Properties predicted by machine learning for possibly hypothetical materials (not simulated directly):

We ran ML-r2SCAN shifted to the HSE06 gap on CrSmS3 [Pnma] and found that its zero-frequency electronic refractive index is 3.06.
When MoSn2Ho4O10 [P213] is calculated with ML-r2SCAN+rVV10 shifted to the HSE06 gap, the zero-frequency electronic refractive index is 2.20.
When Na3OCl [Pm-3m] is calculated with ML-r2SCAN shifted to the HSE06 gap, the zero-frequency electronic refractive index is 1.61.
We ran ML-r2SCAN+U shifted to the HSE06 gap on CrMn4LaBa4O15 [Cm] and found that its zero-frequency electronic refractive index is 2.48.
We ran ML-r2SCAN+rVV10 shifted to the HSE06 gap on GaO3H3 [P21/c] and found that its zero-frequency electronic refractive index is 1.63.
When Au2ZnGeS4 [P-4] is calculated with ML-r2SCAN shifted to the HSE06 gap, the zero-frequency electronic refractive index is 2.64.
When RbTl2ScF6 [P21/c] is calculated with ML-r2SCAN shifted to the HSE06 gap, the zero-frequency electronic refractive index is 1.66.
When Al2Ge6Sb3H9O [P21/c] is calculated with ML-r2SCAN+rVV10 shifted to the HSE06 gap, the zero-frequency electronic refractive index is 2.80.
We ran ML-r2SCAN shifted to the HSE06 gap on ZrBi2CaS6 [P213] and found that its zero-frequency electronic refractive index is 2.91.
When TiNaI4 [P2/m] is calculated with ML-r2SCAN+U+rVV10 shifted to the HSE06 gap, the zero-frequency electronic refractive index is 2.12.
We ran ML-r2SCAN+U+rVV10 shifted to the HSE06 gap on rubidium cobalt trichloride (RbCoCl3) [P63/mmc] and found that its zero-frequency electronic refractive index is 1.73.
We ran ML-r2SCAN shifted to the HSE06 gap on Al2SrAs2O7 [R32] and found that its zero-frequency electronic refractive index is 1.71.
We ran ML-r2SCAN shifted to the HSE06 gap on CuCsS2 [Cmcm] and found that its zero-frequency electronic refractive index is 2.25.
When CdCs6Cl8 [Fm-3m] is calculated with ML-r2SCAN+rVV10 shifted to the HSE06 gap, the zero-frequency electronic refractive index is 1.584.
When FeGaFr6O6 [P21] is calculated with ML-r2SCAN shifted to the HSE06 gap, the zero-frequency electronic refractive index is 1.90.
When Pt2Bi3LuSr2O12 [R3] is calculated with ML-r2SCAN shifted to the HSE06 gap, the zero-frequency electronic refractive index is 2.37.